At the ML-r2SCAN level, Sr2LaZn3Cu6Si12 (Cmmm) shows a plasma energy of 3.3 eV.
At the ML-HSE06 level, melt-quenched amorphous Ga–Si–Te (23 at.% Ga, 10 at.% Si and 67 at.% Te) (remark: a learned potential made the glass) shows an estimated band gap Eg excluding band-tail states of 1.5 eV.
According to ML-r2SCAN, MgMoRh2 (P4/mmm) has an E_form of -0.3 eV per atom.
At the ML-r2SCAN+rVV10 with HSE06 band edges level, a cubic ZnSe(110)/rhombohedral KSmS2(10-14) heterostructure (remark: 4f levels left out) shows a valence-band offset (ZnSe minus KSmS2) of 0.6 eV.
According to ML-r2SCAN, Cu4LiAu (F-43m) has a plasma energy of 6.5 eV.
According to ML-r2SCAN, Nb15MoC16 (Im-3m) has an estimated electronic band gap of 0.0 eV.
At the ML-r2SCAN level, melt-quenched amorphous Si–Sb–Se (20 at.% Si, 5 at.% Sb and 75 at.% Se) (remark: a learned potential made the glass) shows a total dielectric constant (electronic + ionic) of 8.
According to ML-r2SCAN, MgSr2V2O8 (I-42d) (remark: without LO-TO splitting) has a maximum zone-center phonon frequency (no LO-TO splitting) of 916 1/cm.